largely disordered Ni3Hf/a-HfSiO4 interface by ML-r²SCAN (remark: a learned potential made the glass; this method failed a lab check) -> effective work function 4.13 eV